crystal  symmetry  system  theory  result
NaBiSiB$_{12}$C$_7$N$_{12}$H$_{16}$  P1  -  ML-HSE06  predicted E$_g$^dir 3.3 eV
Ti$_6$IrPd  Pm-3  -  ML-r2SCAN  Young's modulus E 136 GPa
MgCrMnAl  F-43m  -  ML-r2SCAN  logarithmic volume derivative of the magnetic moment 0.6
AlV$_4$FePt$_6$  C2/m  -  ML-r2SCAN  ρλ product along the least favorable axis 31 ×10⁻¹⁶ Ω m²
Be3RhTi2O9  P-3m1  -  ML-r2SCAN  R(550 nm) 19 %
SrTiO$_3$(100)/Si$_2$N$_2$O(010) interface  -  -  ML-r2SCAN+rVV10  interface dipole Δ -1.7 eV
cobalt(II) niobate  C2/m  (010) slab, from the bulk band edges  ML-HSE06  electron affinity 3.8 eV
Ba$_2$Al$_2$Rh  R-3m  -  ML-r2SCAN+rVV10  ε$_2$ at 1.25 eV excluding the intraband (Drude) term 17